Compound, Symmetry, System, Functional, Remark, Result
amorphous B44Al31Si25 oxide, -, -, ML-r2SCAN+rVV10, a learned potential made the glass, energy of formation from the elements -2.8 eV atom⁻¹
amorphous Zr39Ti17N23Mg21, -, -, ML-r²SCAN, a learned potential made the glass, energy of formation from the elements -0.7 eV atom⁻¹
HfSiAl, Imma, (011) surface, ML-RPBE, -, energy of adsorption of OH (GGA-RPBE) -1.3 eV
Y₂IrAuBi₂(112) surface, P-4m2, -, ML-r²SCAN, -, vacuum work function 3.8 eV
NdHg(110) deposited on monoclinic Ga₂O₃(100), -, -, ML-r2SCAN+rVV10 with HSE06 band edges, this method failed a lab check; 4f levels left out, electron barrier height 0.0 eV
a-Ge₀.₂₉Sb₀.₂₆Te₀.₂Se₀.₂₅, -, -, ML-r2SCAN+rVV10, a learned potential made the glass, energy of formation from the elements 0.0 eV atom⁻¹
Co₀.₆₄Pt₀.₁₅Si₀.₂₁ metallic glass, -, -, ML-r²SCAN, a learned potential made the glass; the modulus is about 15% above a fully relaxed glass's, modulus of elasticity 155 GPa
Mg₃GaCuSn₂, P6₃/mcm, -, ML-r2SCAN+rVV10, -, heat of formation -0.1 eV atom⁻¹
TaSnSb, P4/nmm, -, ML-revTPSS, -, heat of formation -0.1 eV atom⁻¹
HfSc on amorphous Al2O3 with 2 O/nm² between them, -, -, ML-r²SCAN, a learned potential made the glass; this method failed a lab check, effective work function (EWF) 3.5 eV
Hf4TaCu5, P4/mmm, (001) surface, ML-r²SCAN, -, vacuum work function 4.4 eV
"BeTe(100) grown on Ge(110), fit 2", -, -, ML-r2SCAN+rVV10 with HSE06 band edges, -, hole barrier from BeTe into Ge -0.8 eV